Q: What does ML-r2SCAN+rVV10 give for the cubic SrTl(100)/cubic GaSb(110) interface (remark: this method failed a lab check)?
A: The ideal work of separation is 1.3 J/m2.

Task: estimate the ML-r2SCAN+rVV10 result for the tetragonal AgIn5Se8(001)/cubic Si(110) interface, fit 2 (remark: this method failed a lab check).
Answer: ideal work of separation 1.0 J/m2

Task: estimate the ML-r2SCAN+rVV10 result for the tetragonal AlInAs2(100) [zincblende (110)]/zinc-blende BeTe(100) interface, fit 2 (remark: this method failed a lab check).
Answer: ideal work of separation 0.8 J/m2

Q: What does ML-r2SCAN+rVV10 give for the antiperovskite K3OI(100)/cubic CrN(100) interface, fit 2 (remark: this method failed a lab check)?
A: The ideal work of separation is 1.4 J/m2.